Crystal	Symmetry	System	Theory	Remark	Result
tetragonal ZrS(001) on top of rhombohedral KNdTe2(0001)	-	-	ML-r2SCAN+rVV10 with HSE06 band edges	this method failed a lab check; 4f levels left out	electron barrier 1.7 eV
AlCr2LiO8	No. 119	-	ML-r2SCAN	-	hole mass 4 m_e
As2Cu5Sr	No. 71	-	ML-r2SCAN	-	estimated band gap 0.0 eV
W2B on GaN(000-1)	-	-	ML-r2SCAN with HSE06 band edges	this method failed a lab check	electron barrier 0.4 eV
trirutile Al2O6Te	-	temperature: 300 K	ML-r2SCAN+U	-	isotopically pure lattice thermal conductivity 34 W/(m K)
As–Te glass (28 at.% As and 72 at.% Te)	-	-	ML-r2SCAN+rVV10	a learned potential made the glass	Young's modulus 19 GPa
BL VSe2Br2	-	-	ML-r2SCAN+rVV10	this method failed a lab check	work of separation 0.23 J/m²
BL Ca2CuO2Cl2	-	-	ML-r2SCAN+rVV10	this method failed a lab check	work of separation 0.31 J/m²
Al0.65Zr0.35Ox glass	-	-	ML-r2SCAN+rVV10	a learned potential made the glass	Young's modulus 149 GPa
cubic ThN(100) on top of tetragonal AgLaOS(001)	-	-	ML-r2SCAN+rVV10 with HSE06 band edges	this method failed a lab check	electron barrier 0.2 eV
amorphous SiO2/HfO2 with an oxide layer of 75% Y and 25% Ga	-	-	ML-r2SCAN	a learned potential made the glass; this method failed a lab check; the HfO2 is largely crystalline	threshold shift -0.29 V
Pr2Hf2Mg4N7	P-3m1	-	ML-PBEsol	-	shear modulus 108 GPa
As7Hf3PPd	No. 31	-	ML-r2SCAN	-	formation energy -0.7 eV/atom
Mg3Sn deposited on amorphous Al2O3	-	-	ML-r2SCAN	a learned potential made the glass	unrelaxed work of separation 1.6 J/m²
BaMg5Tl2	Immm	-	ML-r2SCAN	-	resistivity at 300 K 26 μΩ cm
BL AlGeTe3	-	-	ML-r2SCAN+rVV10	this method failed a lab check	work of separation 0.25 J/m²
crystalline W3ZrC4 deposited on amorphous Al2O3	-	-	ML-r2SCAN	a learned potential made the glass	unrelaxed work of separation 1.3 J/m²
BiRuV	No. 216	-	ML-r2SCAN+rVV10	-	formation energy 0.0 eV/atom
F21Ge2Tl9Zr	No. 10	-	ML-r2SCAN	-	hole mass 3.2 m_e
crystalline Ti3AlC4 deposited on amorphous HfO2, interfacial oxygen 2 nm⁻²	-	-	ML-r2SCAN	a learned potential made the glass; this method failed a lab check	effective work function 3.5 eV
BiIrNiO6	No. 102	-	ML-r2SCAN+U	without LO-TO splitting	highest zone-center phonon 717 cm-1
NiVZn5	No. 166	-	ML-r2SCAN	-	formation energy -0.1 eV/atom
Mg(TaO3)2·2H2O	P21/c	-	ML-r2SCAN+rVV10	without LO-TO splitting	highest zone-center phonon 3683 cm-1
interface between Ir(001) and BaF2(111)	-	-	ML-r2SCAN+rVV10 with HSE06 band edges	-	electron barrier 4.2 eV